# Learned estimates of DFT results for materials that may not exist

[ML-r2SCAN+rVV10 shifted to the HSE06 gap] titanium(IV) fluoride (space group Ccce): refractive index at 589 nm for light polarized along c = 1.66